## yttrium disilicate in No. 14, interstitial hydrogen (H(i)), in the growth regime where the defect forms most readily
ML-r²SCAN with HSE06 band edges results
remark: further charges may be stable
ΔHf (EF = E_VBM + Eg/2): 1.31 eV

## CdSiSbP in No. 9, substitutional carbon on the antimony site (C(Sb)), in the growth regime where the defect forms most readily
ML-r²SCAN+rVV10 with HSE06 band edges results
remark: further charges may be stable
ΔHf (EF = E_VBM + Eg/2): 2.51 eV

## YAsS4 in No. 141, substitutional tellurium on the sulfur site (Te(S)), in the growth regime where the defect forms most readily
ML-r²SCAN with HSE06 band edges results
remark: further charges may be stable
ΔHf (EF = E_VBM + Eg/2): 1.28 eV

## ordered Mg0.5Zn0.5S in No. 115, vacant zinc site (Va(Zn)), in the growth regime where the defect forms most readily
ML-r²SCAN with HSE06 band edges results
remark: further charges may be stable
ΔHf (EF = E_VBM + Eg/2): 1.77 eV

## CaB4S7 in No. 31, substitutional beryllium on the boron site (Be(B)), in the growth regime where the defect forms most readily
ML-r²SCAN with HSE06 band edges results
remark: further charges may be stable
ΔHf (EF = E_VBM + Eg/2): -0.04 eV

## monocalcium aluminate-II, substitutional silicon on the aluminum site (Si(Al)), in the growth regime where the defect forms most readily
ML-r²SCAN with HSE06 band edges results
remark: further charges may be stable
ΔHf (EF = E_VBM + Eg/2): -0.90 eV

## SrLaFeMoO6 in No. 11, substitutional chlorine on the oxygen site (Cl(O)), in the growth regime where the defect forms most readily
ML-r²SCAN with HSE06 band edges results
remark: further charges may be stable
ΔHf (EF = E_VBM + Eg/2): 2.29 eV

## iridium diphosphide in No. 14, interstitial boron (B(i))
an ML model of the study of a defect (r²SCAN, against HSE06's band edges) results
remark: further charges may be stable
E_form (mid-gap Fermi level, growth conditions favoring the defect): 3.99 eV

## LaSi2AsTe6 in No. 146, interstitial hydrogen (H(i))
an ML model of the study of a defect (r²SCAN+rVV10, against HSE06's band edges) results
remark: further charges may be stable
E_form (mid-gap Fermi level, growth conditions favoring the defect): 1.27 eV

## LaY7V8O32 in No. 82, vacant yttrium site (Va(Y)), in the growth regime where the defect forms most readily
ML-r²SCAN with HSE06 band edges results
remark: further charges may be stable
ΔHf (EF = E_VBM + Eg/2): 3.91 eV

## HoCuS2 in Pnma, Tb on Ho's site, in the growth that favours it most
ML-r²SCAN with HSE06 band edges results
remark: further charges may be stable
ΔHf (EF = E_VBM + Eg/2): 0.04 eV

## ZnBeO2 in No. 115, interstitial zinc (Zn(i)), in the growth regime where the defect forms most readily
ML-r²SCAN with HSE06 band edges results
remark: further charges may be stable
ΔHf (EF = E_VBM + Eg/2): 3.49 eV

## Ag2ZnIn2S5 in No. 8, substitutional nickel on the indium site (Ni(In)), in the growth regime where the defect forms most readily
ML-r²SCAN with HSE06 band edges results
remark: further charges may be stable
ΔHf (EF = E_VBM + Eg/2): 0.53 eV

## lanthanum zinc titanate in No. 14, substitutional holmium on the lanthanum site (Ho(La)), in the growth regime where the defect forms most readily
ML-r²SCAN with HSE06 band edges results
remark: further charges may be stable
ΔHf (EF = E_VBM + Eg/2): 0.59 eV

## barium tritelluride in No. 113, substitutional nitrogen on the tellurium site (N(Te)), in the growth regime where the defect forms most readily
ML-r²SCAN+rVV10 with HSE06 band edges results
remark: further charges may be stable
ΔHf (EF = E_VBM + Eg/2): 3.83 eV

## SbON in No. 14, vacant nitrogen site (Va(N)), in the growth regime where the defect forms most readily
ML-r²SCAN with HSE06 band edges results
remark: further charges may be stable
ΔHf (EF = E_VBM + Eg/2): 2.31 eV